Surrogate-model predictions

## monoclinic HfO2 (space group P21/c, No. 14), C interstitial paired with the K interstitial (C(i)–K(i))
surrogate DFT-HSE06 results
binding energy E_b (C(i)^{4+} + K(i)^{+} ⇌ (C(i)-K(i))^{5+}, energy released on pairing): -0.58 eV

## Si, substitutional Al impurity paired with a substitutional Au impurity (AlSi–AuSi)
estimated DFT-HSE06 results
binding energy E_b (Al(Si)^{-} + Au(Si)^{-} ⇌ (Al(Si)-Au(Si))^{2-}, energy released on pairing): 0.31 eV